ML estimates for possibly hypothetical materials

With ML-r2SCAN, we obtain for Pd$_{8}$AlGe$_{2}$ (C2/m) a color coordinate L* of 79.2.
Calculations on Cr$_{3}$Fe$_{5}$ (Cmmm) with ML-r2SCAN yield a color coordinate L* of 80.2.
Calculations on ScAuAl$_{4}$Ge$_{2}$ (R-3m) with ML-r2SCAN yield a color coordinate L* of 76.6.
With ML-r2SCAN, we obtain for Hf$_{2}$Ir$_{2}$Ag (P3$_{1}$) a color coordinate L* of 75.0.